Q: What does ML-r2SCAN give for melt-quenched amorphous Si0.72Sc0.28OxNy (N/(N+O) = 0.29) (remark: a learned potential made the glass)?
A: The estimated bandgap with tail states is 3.23 eV.

Task: estimate the ML-r2SCAN+U result for rhombohedral MgMnHf2O6 [R3, rhombohedral].
Answer: mh* 12.1 mₑ

Q: What does ML-r2SCAN give for orthorhombic Sr7Bi3N2 [Cmmm, orthorhombic]?
A: The plasma energy is 1.80 eV.

Task: estimate the ML-r2SCAN+rVV10 result for a Cd(10-10) contact to 1L GaSe.
Answer: unrelaxed interfacial cleavage energy 0.30 J/m^2

Task: estimate the ML-r2SCAN result for triclinic Ni2AgSe4 [P-1, triclinic].
Answer: bulk elastic modulus 60 GPa

Q: What does ML-r2SCAN give for Si2CoNi3 [R-3m]?
A: The plasma energy is 3.98 eV.

Task: estimate the ML model of a dielectric-dependent hybrid + spin-orbit coupling result for the BaHfxTi1−xO3 (x = 0.25)/YLuO3 heterojunction, pseudomorphic on Sr0.5Pb0.5HfO3(001) (remark: this method failed a lab check).
Answer: conduction band step from BaHf0.25Ti0.75O3 to YLuO3 3.21 eV

Task: estimate the ML-r2SCAN result for H-terminated diamond(111) with a VNi2Ga overlayer.
Answer: specific interface energy γi 0.50 J/m^2